Estimated by a model fitted to DFT

compound & space group & case & theory & result \\
\hline
SiC & P63mc & interstitially diffusing He carrying total charge +2, 4H & ML-predicted HSE06 & migration enthalpy 2.24 eV \\
anatase TiO2 & - & Fe interstitial [+4] & ML-estimated r2SCAN & activation energy for migration 0.97 eV \\